# Neural-network predictions (not first-principles results)

## Nd2SeO4 in Cmce
ML-DD-r²SCANH results
remark: 4f levels left out
predicted VBM–CBM gap: 3.35 eV

## SiO2(001) [I-42d]/2H-AgAlO2(10-10) interface
ML-r²SCAN+rVV10 results
remark: this method failed a lab check
work of separation (WoS): 1.62 J/m²

## glassy 53.3SnO2·21.2Ga2O3·25.5MgO
ML-r²SCAN+rVV10 results
remark: a learned potential made the glass
ρ: 5.66 g/cm^3

## Na4Ce3YGaS10 in Cc
ML-HSE results
predicted VBM–CBM gap: 0.67 eV